Surrogate-model predictions for materials that may not exist:

Calculations on In3SbO7 (Cmcm) with ML-r²SCAN yield an electron polaron stabilization energy of 76 meV.

With ML-r2SCAN+rVV10 shifted to the HSE06 gap, we obtain for SeCl3 (C2/m) an ideal solar cell efficiency for a 0.5 μm thick absorber with direct absorption only of 5 %.

With ML-r²SCAN, we obtain for CaBi3VO8 (Cmcm) an electronic band gap at the r2SCAN level without SOC of 2.5 eV.

Calculations on Lu4Bi2SbAs (P2/m) with ML-r2SCAN+rVV10 yield an energy width ΔE of the hyperbolic window of 0.00 eV.

Calculations on ZrSi2Ga (P4/mmm) with ML-r²SCAN yield an ε″ (interband, 1.25 eV) of 34.

With ML-r²SCAN, we obtain for Y9GaSn2 (P4/mmm) a C66 of 41 GPa.

Calculations on SrCuO2 (Cmmm) with ML-r²SCAN yield a magnetic transition temperature from mean-field theory (MFT) of 443 K.

With ML-r²SCAN, we obtain for Mg5Tc2 (P63/mmc) a color coordinate L* of 82.

Calculations on Al2TeSe3S2 (C2) with ML-r2SCAN+rVV10 yield an estimated minimum direct band gap with spin-orbit coupling of 1.6 eV.

Calculations on Ni5RhS8 (F-43m) with ML-r²SCAN yield an average elastic wave velocity vm of 3.4 km s⁻¹.

Calculations on BaIrPd2In4 (R-3m) with ML-r²SCAN yield a C33 of 78 GPa.

With ML-r2SCAN+rVV10, we obtain for SrCa4Y3Te8 (R-3m) a λ_dip (reflectance) of 696 nm.